These calculated values have been blurred a little, so none is exact

Within approximate HSE06, Al on Hf's site next to F on O's site in Hf0.5Zr0.5O2 in hafnia's polar orthorhombic form, with Hf and Zr in alternate (001) planes (remark: the host may rearrange around Al_Hf(+1)) is found to have a binding energy evaluated at the host's own trapped hole's level of 0.21 eV. Within approximate HSE06, fluorine in place of one nitrogen atom paired with magnesium at a gallium site in wurtzite GaN (P63mc) is found to have a binding energy in the neutral charge state of 3.66 eV.